Estimated by a model fitted to DFT

Compound	Theory	Remark	Reversible work per unit area to separate the interface into two free surfaces [J m-2]
Sr(111) deposited on VC(001)	surrogate r2SCAN+rVV10	this method has passed no lab check, and failed one on pairs that react	1.65